Neither calculated nor measured, every value below is a machine-learned model's estimate of what the named method would find. Some random noise has been added.

The ML-predicted HSE06 number for the binding energy (separated minus paired, all defects neutral) of a defect pair in SrTiO3 (I4/mcm) with one H atom in place of a host O atom next to one Zr atom in place of a host Ti atom is 0.13 eV.
[ML-predicted r2SCAN] The relaxed interfacial work of separation for Cu(001) deposited over a sheet density of 6.2e14 S atoms per cm² on rock salt-type TaN(001) (remark: not checked against measurements) is 0.7 J/m².
If you need the dopant segregation energy for the Nb3Ge (A15)/Si(111) interface with the W_i defect (remark: an idealized interface), ML-predicted r2SCAN gives about -2.98 eV.
When a single O vacancy and Bi on the In sublattice on neighbouring sites in In2O3 (Ia-3) is treated with ML-predicted HSE06, the pair stabilization energy (energy saved by combining two neutral defects into a neutral complex) is 1.3 eV.
In the ML-predicted r2SCAN+rVV10 description of Sr(001) on rock salt-type TiC(001) with Ti at a coverage of 1.17 ML trapped beneath the film (remark: this method has passed no lab check, and failed one on pairs that react), the work of separation (relaxed separated slabs minus the joined interface, per unit area, with the impurity on its preferred side) is 1.5 J/m².
For a system consisting of the 1NN complex of Ag at an interstitial site with the B interstitial in silicon, the ML-predicted HSE06 defect binding energy (pair and separate parts all uncharged, positive means bound) is about 1.0 eV.
What does ML-predicted HSE06 give for the defect-defect binding energy of the first-neighbour pair formed by one Cd atom in place of a host Ge atom and a single Pt interstitial in germanium (remark: all defects neutral)? 1.24 eV.
Within ML-predicted HSE06, the binding energy (cost of moving the two defects far apart, all species neutral) for the first-neighbour pair formed by the Ga-on-Be substitution and an extra H atom between lattice sites in wurtzite BeO comes to 1.1 eV.
The ML-predicted r2SCAN value of the work of adhesion (energy per area to part the interface into relaxed surfaces, leaving the impurity where the energy is lower) for Cr(110) on Ta-ended tungsten carbide-type TaN(0001) with B at 0.83 monolayer coverage where the two meet (remark: not checked against measurements) is 6.1 J/m².
The ML-predicted r2SCAN result for the interfacial work of separation (both surfaces relaxed, impurity retained by the one that binds it more strongly) of Co(0001)/X1 oxyorthosilicate-type La2SiO5(100) with 9.5e14 atoms/cm² of O between film and substrate (remark: not checked against measurements) is 0.4 J/m2.
For reference, the ML-predicted HSE06 defect-defect binding energy for the Ta_i defect paired with a single Pt atom replacing Si at nearest-neighbour distance in hafnon, HfSiO4 (remark: all defects neutral) is about 9.6 eV.
For the work of adhesion (energy per area to part the interface into relaxed surfaces, leaving the impurity where the energy is lower) for Ag(111) deposited over O at 0.81 monolayer coverage on TaN(001) (rock salt structure) (remark: not checked against measurements), the ML-predicted r2SCAN value is 0.01 J/m2.
This section concerns SiGe, ordered as zinc blende (the real alloy is random) containing the Se-on-Si substitution and the Fe_Si substitutional defect as nearest neighbours, whose neutral-pair binding energy (positive when the pair is more stable than its separate neutral parts) in ML-predicted HSE06 is 1.8 eV.
The predicted interstitial detachment energy (cost of moving the added interstitial far from the cluster, all species neutral) for the defect in germanium made by adding a single Cr interstitial to a cluster of two Al substituted next to a vacancy, using ML-predicted HSE06, is 2.77 eV.
In the case of the nearest-neighbour pair of interstitial F and a single Fe interstitial in GeO2 (P42/mnm), the binding energy (cost of moving the two defects far apart, all species neutral) from ML-predicted HSE06 is 4.0 eV.
Result for TiN(001) on α-MoB-type MoB(112) with S at a coverage of 0.61 ML where the two meet (remark: this method has passed no lab check, and failed one on pairs that react), ML-predicted r2SCAN+rVV10 level, relaxed separation work (lower of the values for leaving the impurity on the film or on the substrate): 1.32 J/m2.
